ML estimates for possibly hypothetical materials (not first-principles results):

Compound	Symmetry	Case	Functional	Remark	Result
MgSnS$_{3}$	Fmmm	-	ML-QSGW	-	estimated electronic band gap 2.66 eV
SrNiPtGa	F-43m	neutral Ni vacancy, Ni-rich	ML-r2SCAN meta-GGA	-	E$_{f}$ -0.49 eV
Sr$_{3}$MoN$_{4}$	Pmn2$_{1}$	nitrogen self-interstitial	ML-r²SCAN with HSE06 band edges	further charges may be stable	acceptor level (0/-1) above E$_{v}$ 1.89 eV
K$_{3}$Au$_{2}$ (111) surface	C2/c	-	ML-r²SCAN+rVV10	-	electron work function 2.01 eV
Ba$_{2}$LaCl$_{7}$	P2$_{1}$/c	-	ML-r²SCAN+rVV10	-	m$_{h}$ 7.5 m_0
ZnPa2(P2O7)3	P21/c	neutral O vacancy, O-rich	ML-r2SCAN meta-GGA	-	E$_{f}$ 3.71 eV
La$_{12}$Y$_{3}$Cd$_{8}$BS$_{32}$	R3m	-	ML-r2SCAN meta-GGA	-	m$_{h}$ 2.98 m_0
Lu4ZnHgO8	Ibam	-	ML-r2SCAN meta-GGA	-	average electron effective mass 0.46 m_0
Ba$_{3}$Cd$_{2}$Hg$_{5}$Te$_{10}$	C2/c	-	ML-r²SCAN and r²SCAN+rVV10	-	electronic part of the relative permittivity (ε$_{el}$) 8.9
SO3	R-3	-	ML-r²SCAN+rVV10	-	formation energy per atom -1.11 eV per atom
Y$_{6}$Co$_{2}$In	Immm	-	ML-r²SCAN+rVV10	-	formation energy per atom -0.21 eV per atom
Li$_{5}$V$_{4}$N$_{8}$	P2	-	ML-r²SCAN, quasi-harmonic to first order	-	r²SCAN orientation-averaged coefficient of linear thermal expansion at 300 K 9.7 ppm/°C
HfO$_{2}$(111) [Fm$\bar{3}$m]/ZnGa$_{2}$S$_{4}$(100) [I$\bar{4}$] junction	-	-	ML-r²SCAN+rVV10 with HSE06 band edges	-	valence band offset E$_{v}$(HfO$_{2}$) − E$_{v}$(ZnGa$_{2}$S$_{4}$) -0.27 eV
P42/mnm RuO2(101) on F-43m InSb(110)	-	-	ML-r²SCAN+rVV10 with HSE06 band edges	this method failed a lab check	Schottky barrier height for electrons -0.08 eV
VGe$_{2}$ on BAs(001)	-	-	ML-r2SCAN meta-GGA	-	γ$_{int}$ 1.20 J/m^2
Li$_{3}$AsSe$_{4}$ (010) surface	Pnma	-	ML-r2SCAN meta-GGA	-	valence band maximum below the vacuum level 5.82 eV
Ba$_{2}$NdPN$_{4}$	P1	nitrogen vacancy	ML-DD-RSH-CAM	further charges may be stable; 4f levels left out	acceptor level (0/-1) above E$_{v}$ 2.58 eV
monolayer α-In2Se3 (octahedral In down) on Pd(111)	-	-	ML-r²SCAN+rVV10	-	rigid work of separation 1.64 J/m^2
Re(10$\bar{1}$0)–single-layer MoTe$_{2}$ interface	-	-	ML-r²SCAN+rVV10	-	rigid work of separation 1.61 J/m^2
dicalcium stannide	Fm$\bar{3}$m	neutral calcium vacancy, Ca-rich	ML-r2SCAN meta-GGA	-	E$_{f}$ 2.52 eV
amorphous Si$_{0.64}$Mg$_{0.25}$Ti$_{0.11}$O$_{0.93}$N$_{0.546}$	-	-	ML-r2SCAN meta-GGA	a learned potential made the glass	formation energy -2.21 eV per atom
Ga$_{3}$BN$_{4}$	Cm	-	ML-r2SCAN meta-GGA	-	estimated electronic band gap 2.78 eV
Ca$_{7}$ZnTe$_{8}$	F$\bar{4}$3m	-	ML-r²SCAN+rVV10	-	direction-averaged coefficient of linear thermal expansion (CLTE) at 300 K 5.8 ppm/°C
amorphous W$_{79}$Cu$_{21}$	-	-	ML-r2SCAN meta-GGA	a learned potential made the glass	formation energy 0.44 eV per atom
ScP on CdSe(10$\bar{1}$0)	-	-	ML-r2SCAN meta-GGA	-	γ$_{int}$ 0.00 J/m^2
amorphous Si$_{13}$As$_{10}$Sb$_{11}$Te$_{66}$	-	-	ML-r²SCAN+D3	a learned potential made the glass	formation energy 0.04 eV per atom
MgRh on GaN(000$\bar{1}$)	-	-	ML-r2SCAN meta-GGA	-	γ$_{int}$ 1.50 J/m^2
I4/mmm Rb2HgO2(001) on P42/mnm TiO2(100)	-	-	ML-r²SCAN+rVV10	this method failed a lab check	interfacial work of separation 0.33 J/m^2
Br$_{4}$NaTa$_{5}$O$_{15}$	Pmm2	-	ML-r²SCANh	-	formation energy per atom -2.27 eV per atom
Cu$_{2}$InSn$_{2}$	C2/c	neutral indium vacancy, In-rich	ML-r2SCAN meta-GGA	-	E$_{f}$ 0.67 eV
cubic Cs2PtCl6 (100) on cubic Si (100), coincidence cell 3	-	-	ML-r²SCAN+rVV10	this method failed a lab check	interfacial work of separation 0.35 J/m^2
Cu$_{2}$HgSnS$_{4}$	P4/mnc	-	ML-r2SCAN meta-GGA	-	formation energy per atom -0.34 eV per atom